Estimates for ideal, clean interfaces

1. hexagonal Ru(10-11) on a tetragonal RbAlF$_4$(100) substrate: ML-estimated r2SCAN+rVV10 (remark: this method failed a lab check: work of separation) work of separation per unit area 0.52 J m-2
2. hexagonal HfB$_2$(11-20) on a monoclinic Ta$_2$O$_5$(100) substrate: ML-estimated r2SCAN+rVV10 (remark: this method failed a lab check: work of separation) work of separation per unit area 2.06 J m-2
3. hcp Lu(0001) on a bcc Mo(110) substrate: ML-estimated r2SCAN+rVV10 work of separation per unit area 3.76 J m-2
4. grossite CaAl$_4$O$_7$(100) on a tetragonal BiOI(001) substrate: ML-estimated r2SCAN+rVV10 work of separation per unit area 0.27 J m-2
5. cubic SrTiO$_3$(100) on a defect chalcopyrite ZnAl$_2$Se$_4$(001) substrate: ML-estimated r2SCAN+rVV10 work of separation per unit area 1.52 J m-2
6. hexagonal Be(0001) on a cubic Nb$_3$Sn(111) substrate: ML-estimated r2SCAN+rVV10 work of separation per unit area 3.38 J m-2
7. bcc K(110) on a cubic TaC(100) substrate: ML-estimated r2SCAN+rVV10 work of separation per unit area 0.74 J m-2
8. pyrite-type PdAs$_2$(100) on a fcc Au(100) substrate: ML-estimated r2SCAN+rVV10 work of separation per unit area 2 J m-2